Estimated by a model fitted to DFT

Task: estimate the ML-predicted r²SCAN+rVV10 result for Fm-3m ZrC(100) on Pm-3m CsAu(110) (remark: this method failed a lab check: work of separation).
Answer: ideal work of separation 0.66 J/m2

Q: What does ML-predicted r²SCAN+rVV10 give for the Ti2O(01-11)/YAg(100) interface?
A: The ideal work of separation is 2.29 J/m2.

Task: estimate the ML-predicted r²SCAN+rVV10 result for V(110)/C54-type TiSi2(010) (remark: this method has passed no lab check, and failed one on pairs that react).
Answer: ideal work of separation 4.45 J/m2

Task: estimate the ML-predicted r²SCAN+rVV10 result for the V3B2(201)/YbPd(110) interface.
Answer: ideal work of separation 2.96 J/m2

Task: estimate the ML-predicted r²SCAN+rVV10 result for P63/mmc Ru(0001) on R-3m Cs2O(0001) (remark: this method failed a lab check: work of separation).
Answer: ideal work of separation 0.74 J/m2

Q: What does ML-predicted r²SCAN+rVV10 give for the LuN(100)/Si3Ge(110) [diamond structure (100)] interface?
A: The ideal work of separation is 1.57 J/m2.

Task: estimate the ML-predicted r²SCAN+rVV10 result for Al3Sc(111)/CaMoO4(001) (remark: this method failed a lab check: a work of adhesion's change between two substrates).
Answer: ideal work of separation 0.95 J/m2

Task: estimate the ML-predicted r²SCAN+rVV10 result for the AgInSe2(110)/TlI(010) interface.
Answer: ideal work of separation 0.29 J/m2

Task: estimate the ML-predicted r²SCAN+rVV10 result for Pm-3m YZn(110) on Fm-3m Cu(100).
Answer: ideal work of separation 2.94 J/m2

Task: estimate the ML-predicted r²SCAN+rVV10 result for the PrMg2(111)/Sc3InN(100) interface.
Answer: ideal work of separation 1.92 J/m2

Q: What does ML-predicted r²SCAN+rVV10 give for the InP(111)B/ZnTe(111)B interface?
A: The ideal work of separation is 0.72 J/m2.

Q: What does ML-predicted r²SCAN+rVV10 give for the Ta(100)/NbRh3(100) interface?
A: The ideal work of separation is 5.03 J/m2.